compound	symmetry	case	theory	remark	result
Ba8 Mo1 N24 W7	P1, no. 1	-	ML-HSE	-	enthalpy of formation -0.62 eV per atom
Nb1 O4 Zr1	I4<sub>1</sub>md, no. 109	(100) slab, from the bulk band edges	ML-HSE	-	VBM depth below vacuum 4.79 eV
Co5 La4 Sc4 Zn1	I4/mmm, no. 139	-	ML-r²SCAN	-	predicted bandgap 0.00 eV
a-B<sub>0.7</sub>Er<sub>0.3</sub>O<sub>1.5</sub>/MoS<sub>2</sub> monolayer heterojunction	-	-	ML-r²SCAN with hybrid band edges	a learned potential made the glass; this method failed a lab check; 4f levels left out	electron tunneling barrier 3.20 eV
amorphous Zr38N30H21C11 at 2.020 g/cm³	-	-	ML-r²SCAN+rVV10	a learned potential made the glass	tensile modulus 138 GPa
Cu15 Mg7 O43 P2 Si7 Sr2	C2/m, no. 12	-	ML-r²SCAN+U	-	effective mass of electrons 11.9 mₑ
B8 Cl4 La1 O16 Sm3	P-3m1, no. 164	-	ML-HSE	-	high-frequency dielectric constant ε<sub>∞</sub> 2.94
As1 In2 Ir5 Na1 Zn2	P4/nmm, no. 129	-	ML-r²SCAN	-	G-modulus 51 GPa
Be1 Mg2 O8 Si2 Zn1	C2, no. 5	missing Zn atom (V<sub>Zn</sub>), under the most favorable growth conditions for the defect	ML-r²SCAN with HSE06 band edges	further charges may be stable	formation energy with the Fermi level at midgap 2.43 eV
amorphous Ti59Ba25Ta16 oxynitride with 48% N	-	-	ML-r²SCAN+rVV10	a learned potential made the glass	formation energy relative to the pure elements -2.43 eV per atom
Sm5Ga2Te2	Cmce	-	ML-r²SCAN	-	G-modulus 29.6 GPa
Na1 Nd3 S7 Sn1	P1, no. 1	-	ML-r²SCAN	-	low-frequency dielectric constant 16.6